Surrogate-model predictions

HfO2 (P21/c), Si on O moving with a neighbouring V_O carrying total charge 0, monoclinic by ML-predicted r2SCAN => migration enthalpy 2.86 eV